Crystal	Space group	System	Method	Remark	Result
AgCN₂H₃ homobilayer	-	-	ML-r2SCAN+rVV10	this method failed a lab check	energy per unit area required to separate the layers 0.357 J/m²
Mg₀.₁₂₅Cd₀.₈₇₅Se/In₀.₆₂₅Al₀.₃₇₅As₀.₅P₀.₅ heterojunction, strained to InP (001)	-	-	ML-HSE06 + SOC	this method failed a lab check	conduction band discontinuity ΔEc (positive if higher in In₀.₆₂₅Al₀.₃₇₅As₀.₅P₀.₅) 0.54 eV
SrBr₂ homobilayer	-	-	ML-r2SCAN+rVV10	this method failed a lab check	energy per unit area required to separate the layers 0.219 J/m²
monoclinic CaMnGeO₅	C2/c, no. 15	V_O⁰, O-rich chemical potentials	ML-PBE0	-	energy of formation 2.47 eV
Na2Mg2Te2S	C2/m	-	ML-r2SCAN+rVV10	-	enthalpy of formation -1.20 eV per atom
rhombohedral intermetallic Gd₃Ni₆Ga₂	R3̄m, no. 166	-	ML-r2SCAN	-	enthalpy of formation -0.47 eV per atom
glassy phosphorus silicon oxide (Si/(P+Si) = 0.25)	-	-	ML-r2SCAN+rVV10	a learned potential made the glass	Young's modulus 55 GPa
orthorhombic intermetallic Ca₂Al₂InRu	Pmm2, no. 25	-	ML-HSE06	-	predicted bandgap energy 0.00 eV
monoclinic CuScAs₂O₇	C2, no. 5	V_Cu⁰, Cu-rich chemical potentials	ML-r2SCAN	-	energy of formation -0.24 eV
monoclinic In₃Sn₂H (indium tin hydride)	P2₁/m, no. 11	-	ML-r2SCAN	-	enthalpy of formation 0.07 eV per atom
rhombohedral Al₂O₃ (aluminum oxide)	R3̄c, no. 167	C_Al	ML-HSE06	further charges may be stable	E(0/-1) - E_VBM 5.39 eV
bcc Ca	-	isolated Pt impurity	ML-r2SCAN	-	dissolution energy from the elemental solute -1.45 eV
monoclinic Sr₂SnS₃ (strontium tin sulfide)	C2/c, no. 15	-	ML-r2SCAN+rVV10 and HSE06	-	optical permittivity ε_opt 6.15
glassy Si-Se-Nb (34 at.% Se and 18 at.% Nb, balance Si)	-	-	ML-r2SCAN with HSE06's shift	a learned potential made the glass; this method failed a lab check	predicted Tauc-plot optical bandgap 1.64 eV
glassy aluminum tantalum titanium oxide (Ta/(Al+Ta+Ti) = 0.43, Ti/(Al+Ta+Ti) = 0.12)	-	-	ML-r2SCAN	a learned potential made the glass	E_form -3.00 eV per atom
SrWO₄ (001) on Li₃NbO₄ (100)	-	-	ML-r2SCAN+rVV10 with HSE06 band edges	-	valence band discontinuity ΔEv (positive if higher in SrWO₄) -0.62 eV
monoclinic Ga₂O₃ (gallium oxide)	C2/m, no. 12	Bi_O	an ML model of the study of a defect (r2SCAN, against HSE06's band edges)	further charges may be stable	defect formation energy for a midgap Fermi level, minimized over the allowed atomic chemical potentials 3.00 eV
PtAu	I41/amd	-	ML-r2SCAN	-	resistivity ρ at 300 K 5.7 μΩ-cm
glassy Te-As-Ga (23 at.% As and 13 at.% Ga, balance Te)	-	-	ML-r2SCAN+D3	a learned potential made the glass	predicted E_gap (excl. tail states) 0.99 eV
melt-quenched amorphous Ni-Lu (28 at.% Lu, balance Ni)	-	-	ML-r2SCAN	a learned potential made the glass; the modulus is about 15% above a fully relaxed glass's	Young's modulus 92 GPa
triclinic Ge₃Si₁₃	P1, no. 1	-	ML-r2SCAN	-	hole mass 0.321 m_0
monoclinic C₁₂H₈CdN₄O₂	Cc, no. 9	-	ML-r2SCAN+rVV10	-	electron effective mass m* 6.6 m_0
tetragonal Nd₂AlTe₃N	I4mm, no. 107	-	ML-r2SCAN	-	total (electronic + ionic) dielectric constant 21.7
KZnPO4	P21/c	(100) surface, from the bulk band edges	ML-HSE06	-	ionization potential 7.07 eV
P42/mnm SnO2(100) on I-42d AgAlTe2(110)	-	-	ML-r2SCAN+rVV10 with HSE06 band edges	-	valence band discontinuity ΔEv (positive if higher in SnO₂) -2.97 eV
Ni2InGe	Pmm2	-	ML-r2SCAN	-	plasma frequency ωp 5.75 eV
(100)-oriented monoclinic Pb₂Cu₃B₄O₁₁ surface	P2/c, no. 13	-	ML-PBEsol	-	ionization potential 5.16 eV
Np5Se4S	R-3m	-	ML-r2SCAN	-	enthalpy of formation -1.79 eV per atom
Ca2ZnHg3Ge4S12	Pc	(011) surface	ML-r2SCAN+rVV10	-	surface energy σ 0.49 J/m²
tetragonal Sr₂SmCu₂NbSe₈	I4/mcm, no. 140	-	ML-r2SCAN	-	enthalpy of formation -1.29 eV per atom
glassy AlZrON (27.9 at.% Al, 13.7 at.% Zr, 36.8 at.% O and 21.6 at.% N)	-	-	ML-r2SCAN	a learned potential made the glass	ε(0) 15.1
glassy IGTO (Sn:In:Ga = 36:33:31)	-	-	ML-r2SCAN+rVV10	a learned potential made the glass	mass density (ρ) 6.36 g cm⁻³